Machine-learning estimates, not calculations

{"compound": "Pnma Pt2Ge3(100) on R3m NiS(11-20)", "method": "estimated r2SCAN+rVV10", "work of separation [J/m²]": 1.69}
{"compound": "niobium digermanide (10-10) deposited on platinum(111)", "method": "estimated r2SCAN+rVV10", "work of separation [J/m²]": 3.96}
{"compound": "Ag(111) on Si-ended La2SiO5(010) (X1 oxyorthosilicate structure)", "method": "estimated r2SCAN+rVV10", "remark": "this method failed a lab check: a work of adhesion's change between two substrates", "work of separation [J/m²]": 0.68}
{"compound": "chromium antimonide (10-10) deposited on hexagonal niobium nitride (10-11)", "method": "estimated r2SCAN+rVV10", "work of separation [J/m²]": 2.4}
{"compound": "molybdenum phosphide (10-10) deposited on praseodymium bromide (10-10)", "method": "estimated r2SCAN+rVV10", "remark": "this method failed a lab check: work of separation", "work of separation [J/m²]": 0.24}
{"compound": "cobalt monosilicide (110) deposited on Sc3InN(110)", "method": "estimated r2SCAN+rVV10", "work of separation [J/m²]": 3.03}
{"compound": "Fd-3m ScNi2(100) on Fm-3m Pt(100)", "method": "estimated r2SCAN+rVV10", "work of separation [J/m²]": 5.59}
{"compound": "tin(100) deposited on rubidium bromide (100)", "method": "estimated r2SCAN+rVV10", "remark": "this method failed a lab check: work of separation", "work of separation [J/m²]": 0.23}
{"compound": "Fm-3m ScS(100) on Pca21 ZrO2(100)", "method": "estimated r2SCAN+rVV10", "remark": "this method failed a lab check: work of separation", "work of separation [J/m²]": 1.79}
{"compound": "Fd-3m Y2Ti2O7(110) on F-43m BeS(110)", "method": "estimated r2SCAN+rVV10", "work of separation [J/m²]": 0.96}
{"compound": "Cu3Al(100) deposited on Co2MnSi(111)", "method": "estimated r2SCAN+rVV10", "work of separation [J/m²]": 3.48}
{"compound": "iron rhodium (110) deposited on silver copper sulfide (110)", "method": "estimated r2SCAN+rVV10", "remark": "this method failed a lab check: work of separation", "work of separation [J/m²]": 2.21}
{"compound": "I41md NbAs(103) on Immm Sr2PdO3(001)", "method": "estimated r2SCAN+rVV10", "remark": "this method failed a lab check: work of separation", "work of separation [J/m²]": 0.66}
{"compound": "titanium diboride (10-11) deposited on BaPd(010)", "method": "estimated r2SCAN+rVV10", "work of separation [J/m²]": 1.43}
{"compound": "tantalum nitride (11-20) (P-6m2) deposited on V3Sn(100)", "method": "estimated r2SCAN+rVV10", "work of separation [J/m²]": 4.67}
{"compound": "Fm-3m LaSe(100) on P63/mmc Hf(10-10)", "method": "estimated r2SCAN+rVV10", "work of separation [J/m²]": 1.8}
{"compound": "lanthanum phosphide (100) deposited on strontium titanate (100)", "method": "estimated r2SCAN+rVV10", "work of separation [J/m²]": 1}
{"compound": "SmRh(100) deposited on Sc3InN(110)", "method": "estimated r2SCAN+rVV10", "work of separation [J/m²]": 3.16}
{"compound": "zinc silicon nitride (010) deposited on scandium nitride (100)", "method": "estimated r2SCAN+rVV10", "work of separation [J/m²]": 1.27}
{"compound": "LiZn(100) deposited on iron palladium (001)", "method": "estimated r2SCAN+rVV10", "work of separation [J/m²]": 2.8}
{"compound": "hexagonal niobium nitride (10-11) deposited on strontium molybdate (001)", "method": "estimated r2SCAN+rVV10", "remark": "this method failed a lab check: work of separation", "work of separation [J/m²]": 2.35}
{"compound": "Pnma Ni2Si(001) on Im-3m Ra(110)", "method": "estimated r2SCAN+rVV10", "work of separation [J/m²]": 2.14}
{"compound": "Nb5B6(010) deposited on calcium(110)", "method": "estimated r2SCAN+rVV10", "work of separation [J/m²]": 2.07}
{"compound": "Fm-3m ZrN(100) on R-3m RbHoO2(10-14)", "method": "estimated r2SCAN+rVV10", "remark": "this method failed a lab check: work of separation", "work of separation [J/m²]": 1.37}